Machine-learning estimates, not calculations

According to estimated HSE06, the potassium-germanium pair (K<sub>i</sub>–Ge<sub>C</sub>) in diamond (carbon) has a binding energy (positive if they attract) (Fermi level at the valence band's top) of -0.18 eV.

According to ML-predicted HSE06, the vacancy-zinc pair (Va<sub>Si</sub>–Zn<sub>Si</sub>) in 4H-silicon carbide has a binding energy (positive if they attract) (Zn_Si(-1) + v_Si(0) → Zn_Si–v_Si(-1)) of 0.43 eV.

At the ML-estimated HSE06 level, the copper-molybdenum pair (Cu<sub>i</sub>–Mo<sub>Hf</sub>) in monoclinic hafnium oxide shows a binding energy (positive if they attract) (Mo_Hf(+1) + Cu_i(+1) → Mo_Hf–Cu_i(+2)) of 0.09 eV.

At the ML-predicted HSE06 level, the lutetium-lithium pair (Lu<sub>Ga</sub>–Li<sub>Ga</sub>) in hexagonal gallium nitride shows a binding energy (positive if they attract) (Li_Ga(-2) + Lu_Ga(0) → Li_Ga–Lu_Ga(-2)) of 0.16 eV.